All results below come from a machine-learned surrogate that estimates what the named method would give; none is a calculation or measurement. Some random noise has been added.

With the surrogate r2SCAN functional, the dopant segregation energy (positive if the dopant prefers the semiconductor interior to every interface site) for an interstitial Na atom at the boundary between Si(110) and a film of Al (fcc) (remark: an idealized interface) works out to about -1.7 eV.
The pairwise binding energy for Br at a site normally held by Si next to a single S atom replacing Si in Si (remark: all defects neutral), according to surrogate HSE06, is 2.86 eV.
Evaluating the defect binding energy (pair and separate parts all uncharged, positive means bound) for the Zr_i defect as a nearest neighbour of a single Ni atom replacing Ga in zinc-blende GaSb with surrogate HSE06 gives 2.1 eV.
The surrogate HSE06 number for the trapping energy (energy released when the neutral cluster binds one more neutral interstitial) of an extra Nb atom between lattice sites trapped by the Zn2V cluster in silicon is about 2.1 eV.
Question: For the nearest-neighbour pair of one Nb atom in place of a host W atom and La on the W sublattice in monolayer WSe2, what is the neutral-pair binding energy in surrogate HSE06? Answer: 0.93 eV.
The predicted bulk-to-interface transfer energy (dopant energy at the best interface site minus that in the semiconductor) for the Zr_i defect placed at the amorphous ScTaO4-on-Si(001) interface (remark: an idealized interface; a learned potential made the glass), using surrogate r2SCAN, is about -0.61 eV.
For Se at a site normally held by Si and the Ru-on-Ge substitution on neighbouring sites in SiGe, ordered as zinc blende (the real alloy is random), surrogate HSE06 gives the binding energy (cost of moving the two defects far apart, all species neutral) as 1.9 eV.
Q: What is the surrogate HSE06 neutral-pair binding energy (positive when the pair is more stable than its separate neutral parts) for Mg at a site normally held by Ge as a nearest neighbour of substitutional Sn on the Si site in SiGe, ordered as zinc blende (the real alloy is random)? A: 0.5 eV.
Question: For the 1NN complex of O at a site normally held by Ge with an interstitial O atom in Ge, what is the binding energy (drop in energy from two distant neutral defects to one neutral pair) in surrogate HSE06? Answer: about 1.6 eV.
Evaluating the dopant segregation energy (best interface site relative to the semiconductor interior, negative if the interface is preferred) for Pd on Si(001) with the S_Si substitutional defect at the interface (remark: an idealized interface) with surrogate r2SCAN gives -2.1 eV.
For the binding energy (drop in energy from two distant neutral defects to one neutral pair) for an interstitial W atom and a substitutional Bi atom on neighbouring sites in silicon, the surrogate HSE06 value is 0.2 eV.
Within the surrogate HSE06 approximation, the defect-pair binding energy for the 1NN complex of B at an interstitial site with interstitial Al in silicon (remark: all defects neutral) takes the value 1.8 eV.
What does surrogate HSE06 give for the binding energy (cost of moving the two defects far apart, all species neutral) of an interstitial Ta atom immediately neighbouring an extra W atom between lattice sites in Ge? 1.73 eV.
The surrogate r2SCAN data give the relaxed work of separation (impurity left on the energetically preferred surface) for TiN(001) on rock salt-type NaCl(001) with 12.9 O atoms per square nanometre between them (remark: not checked against measurements) as about 0.1 J/m².
System: the Ru(0001)/BaO-ended BaZrO3(001) (cubic perovskite structure) stack with a sheet density of 1.2e15 H atoms per cm² between the layers (remark: not checked against measurements); functional: surrogate r2SCAN; interfacial work of separation: about 0.6 J/m².
For P substituting for Si at the interface that SiGe(001) forms with Sr5Ge3 (remark: an idealized interface), the interfacial segregation energy expected from surrogate r2SCAN is -0.3 eV.
